Estimated by a model fitted to DFT

Compound	Space group	Case	Method	Migration barrier [eV]
tungsten diselenide	P6₃/mmc, No. 194	Cr interstitial migration, bulk 2H, triply positive	estimated r2SCAN	1.26
silicon carbide	P6₃mc, No. 186	Vac(Si)-mediated La(Si) diffusion, 4H, singly positive	ML-r2SCAN	6.01
tungsten	Im3̄m, No. 229	Vac(W)-mediated Sr(W) diffusion, bcc	surrogate r2SCAN	2.24
lithium tantalate	R3c, No. 161	Au interstitial migration, rhombohedral, triply positive	ML-predicted r2SCAN	2.14